Estimates for ideal, clean interfaces

tetragonal Pd<sub>4</sub>S(001) on top of fcc Co(111) was studied in ML-r²SCAN+rVV10, where its W<sub>sep</sub> equals 3.3 J m⁻².
Fd-3m HfW2(110) on R-3m LiPb(11-20) was studied in ML-r²SCAN+rVV10, where its W<sub>sep</sub> equals 2.4 J m⁻².
Within ML-r²SCAN+rVV10, Pmmn Ag3Sn(100) on F-43m VFeSb(110) (remark: this method failed a lab check: work of separation) is found to have a W<sub>sep</sub> of 2.2 J m⁻².
Sr(111)/CaMoO<sub>4</sub>(001) (scheelite structure) was studied in ML-r²SCAN+rVV10 (remark: this method failed a lab check: a work of adhesion's change between two substrates), where its W<sub>sep</sub> equals 1.1 J m⁻².
Within ML-r²SCAN+rVV10, rhombohedral Sr<sub>3</sub>P<sub>2</sub>O<sub>8</sub>(01-12) on top of tetragonal NiSi<sub>3</sub>P<sub>4</sub>(102) is found to have a W<sub>sep</sub> of 0.8 J m⁻².
hexagonal Ti<sub>2</sub>GaC(0001) on top of cubic ScSe(100) was studied in ML-r²SCAN+rVV10, where its W<sub>sep</sub> equals 2.5 J m⁻².
Rh(111) on TaSi2(10−11) (C40 structure) was studied in ML-r²SCAN+rVV10 (remark: this method has passed no lab check, and failed one on pairs that react), where its W<sub>sep</sub> equals 4.7 J m⁻².
Within ML-r²SCAN+rVV10, cubic Ir(100) on top of tetragonal AlInAs<sub>2</sub>(100) [zincblende (110)] (remark: this method failed a lab check: work of separation) is found to have a W<sub>sep</sub> of 3.6 J m⁻².